- crystalline Hf3V deposited on amorphous zirconia: ML-DFT-r2SCAN (remark: a learned potential made the glass) unrelaxed work of separation 4.74 J/m²